Values estimated by a neural network for real and hypothetical materials (not first-principles results):

When Zr4MoRu3 [P4/mmm] is calculated with ML-r²SCAN, the plasma frequency is 4.85 eV.

When a fluorine dopant on a tellurium site in ordered SnTe0.875Se0.125 [R3m] is calculated with ML-HSE06 (remark: further charges may be stable), the E(0/-) - E_VBM is 0.25 eV.